Predictions of a model fitted to DFT for known or invented materials (not calculations)

## amorphous Si54Y33La13 oxide
ML-HSE results
remark: a learned potential made the glass
predicted band gap E_g including band-tail states: 5.77 eV

## AlP–InGaAs (In content 31.25%) heterointerface on GaAs(001)
ML-HSE06 + SOC results
remark: this method failed a lab check
valence band offset of AlP with respect to In₀.₃₁₂₅Ga₀.₆₈₇₅As: -1.05 eV

## Rb₂LiCaAsS₇ (P1̄, triclinic)
ML-r2SCAN+rVV10 results
remark: without LO-TO splitting
ω_max(Γ): 475 cm⁻¹

## Fd-3m Bi2Ru2O7(111) on P-3m1 CaO2H2(0001), fit 2
ML-r2SCAN+rVV10 with HSE06 band edges results
remark: this method failed a lab check
n-type barrier height: 2.75 eV

## Ta₂WCo₉ (P4/mmm, tetragonal)
ML-r²SCAN results
bulk modulus K: 253 GPa

## BiGdRh4 (P2/c), (111) surface
an ML model of the study of adsorption in HSE06 (starting from r2SCAN's structures) results
E_ads(H) from HSE06: -0.95 eV

## a-As₀.₁Sb₀.₀₈Se₀.₈₂
ML-r2SCAN+D3 results
remark: a learned potential made the glass
formation energy per atom (ΔE_f): 0.03 eV/atom

## SrZn₁₅In₂GeS₂₀ (P4̄, tetragonal)
ML-HSE06 + SOC results
m_e*: 0.48 m0

## ScIrCl6 (Cm)
ML-r2SCAN+rVV10 results
hole effective mass m_h*: 3.02 m0

## Eu in contact with H-terminated diamond (100)
ML-r2SCAN with HSE06 band edges results
remark: this method failed a lab check
n-type barrier height: 3.43 eV

## AgPbPuO₅ (Cmcm, orthorhombic)
ML-r2SCAN+U results
bulk modulus K: 74 GPa

## RbPt₂S₃ (R3̄m, rhombohedral), F replacing S
ML-HSE results
remark: further charges may be stable
(0/-) level relative to the valence band maximum: 1.72 eV

## Sr₃SmRhO₆ (R3̄c, rhombohedral), Sr diffusion via vacancies, ion charge: 2, path: the easiest
ML-r2SCAN on a learned potential's paths results
migration barrier: 1.67 eV

## BaSr2SiO5 (I4/mcm), (110) surface
ML-r²SCAN results
surface energy σ: 1.05 J/m2

## Tl in Au at 900 K
ML-r²SCAN results
segregation free energy at grain boundaries (ΔF_seg): -0.36 eV

## LaInNiGe₃Ir₄ (P4̄m2, tetragonal)
ML-r²SCAN results
free-carrier plasma frequency: 3.29 eV